Q: What does ML-DFT-HSE06 give for Cl2Cs2I4Te (space group C2/m)?
A: The estimated bandgap energy is 2.2 eV.